Machine-learning estimates, not calculations

Task: estimate the estimated HSE06 hybrid DFT result for a complex of Al substituting for Hf and Lu substituting for Zr in ordered Hf₀.₅Zr₀.₅O₂ (space group Pc, no. 7) (alloy in an ordered configuration).
Answer: binding energy Eb (> 0 is attractive) for Al_Hf¹⁻ + Lu_Zr¹⁻ ⇌ (Al_Hf–Lu_Zr)²⁻ -0.04 eV

Q: What does surrogate HSE06 hybrid DFT give for B on Zr's site next to Ti on Zr's site in monoclinic ZrO2 (space group P21/c) (remark: shallow levels aren't counted)?
A: The trap level Et − Ev (1+/0) is 0.79 eV.

Task: estimate the ML-estimated HSE06 hybrid DFT result for a complex of Sr substituting for Hf and a vanadium interstitial in m-hafnium oxide.
Answer: binding energy Eb (> 0 is attractive) for Sr_Hf²⁻ + vanadiumᵢ²⁺ ⇌ (Sr_Hf–vanadiumᵢ)⁰ 1.37 eV

Q: What does estimated HSE06 hybrid DFT give for a complex of As substituting for Ga and a Sb interstitial in zinc-blende gallium antimonide (space group F4̄3m, no. 216) (remark: shallow levels aren't counted)?
A: The trap level Et − Ev (0/1-) is 0.65 eV.

Q: What does surrogate HSE06 hybrid DFT give for a complex of B substituting for Si and Sn substituting for C in 4H-silicon carbide (space group P6₃mc, no. 186)?
A: The binding energy Eb (> 0 is attractive) for neutral defects is 2.58 eV.

Q: What does ML-predicted HSE06 hybrid DFT give for a complex of N substituting for O and a F interstitial in wurtzite zinc oxide (space group P6₃mc, no. 186)?
A: The binding energy Eb (> 0 is attractive) for neutral defects is 1.1 eV.

Q: What does ML-HSE06 hybrid DFT give for a complex of a substitutional Te dopant and a vanadium interstitial in diamond cubic silicon?
A: The binding energy Eb (> 0 is attractive) for Te_Si¹⁺ + vanadiumᵢ¹⁺ ⇌ (Te_Si–vanadiumᵢ)²⁺ is 0.34 eV.

Task: estimate the surrogate r2SCAN meta-GGA result for Br migration by the interstitial mechanism in Al2O3 (space group C2/m) (θ-phase, charge +3).
Answer: migration barrier 0.96 eV

Task: estimate the estimated HSE06 hybrid DFT result for a complex of a Be interstitial and a C interstitial in zinc-blende indium phosphide.
Answer: binding energy Eb (> 0 is attractive) for Fermi energy at the valence band edge -0.29 eV

Task: estimate the ML-HSE06 hybrid DFT result for a complex of P substituting for Al and S substituting for N in wurtzite aluminum nitride (space group P6₃mc, no. 186).
Answer: binding energy Eb (> 0 is attractive) for neutral defects 1.96 eV

Task: estimate the ML-predicted HSE06 hybrid DFT result for As on P's site next to interstitial Cu in zinc-blende GaP (space group F-43m).
Answer: binding energy Eb (> 0 is attractive) for As_P⁰ + Cuᵢ¹⁻ ⇌ (As_P–Cuᵢ)¹⁻ 0.24 eV

Task: estimate the ML-predicted r2SCAN meta-GGA result for Re migration by the vacancy mechanism in In2O3 (space group Ia-3) (bixbyite, on In's site, paired with a vacancy of In, charge -2).
Answer: migration barrier 2.87 eV

Task: estimate the surrogate HSE06 hybrid DFT result for a complex of Mg substituting for Ga and a Cr interstitial in alpha-gallium nitride.
Answer: binding energy Eb (> 0 is attractive) for Fermi energy at the conduction band edge 0.49 eV

Task: estimate the ML-HSE06 hybrid DFT result for a complex of Ga substituting for O and Si substituting for Al in rhombohedral lanthanum aluminate.
Answer: binding energy Eb (> 0 is attractive) for neutral defects 2.85 eV

Task: estimate the ML-predicted HSE06 hybrid DFT result for Fe on Mo's site next to Li on Mo's site in 2H-MoS2 (space group P63/mmc).
Answer: binding energy Eb (> 0 is attractive) for Fe_Mo⁰ + Li_Mo³⁻ ⇌ (Fe_Mo–Li_Mo)³⁻ -0.1 eV

Q: What does ML-estimated HSE06 hybrid DFT give for a complex of C substituting for Zn and Sr substituting for Zn in zinc-blende ZnSe (remark: shallow levels aren't counted)?
A: The trap depth Ec − Et (2+/0) is 1.15 eV.

Q: What does surrogate HSE06 hybrid DFT give for a complex of a F interstitial and a H interstitial in boron nitride (BN) (space group F4̄3m, no. 216) (remark: shallow levels aren't counted)?
A: The trap level Et − Ev (1+/0) is 0.28 eV.

Q: What does estimated HSE06 hybrid DFT give for interstitial Hf diffusion in zinc-blende gallium arsenide (space group F4̄3m, no. 216) (neutral)?
A: The migration barrier is 1.64 eV.

Task: estimate the ML-estimated HSE06 hybrid DFT result for a complex of Li substituting for Sc and a Sc interstitial in C-type scandium oxide.
Answer: binding energy Eb (> 0 is attractive) for Li_Sc²⁻ + Scᵢ¹⁺ ⇌ (Li_Sc–Scᵢ)¹⁻ 1.4 eV

Q: What does ML-estimated HSE06 hybrid DFT give for a complex of Sb substituting for Ge and a Cu interstitial in rutile germanium dioxide (space group P4₂/mnm, no. 136)?
A: The binding energy Eb (> 0 is attractive) for Fermi energy at the conduction band edge is 0.32 eV.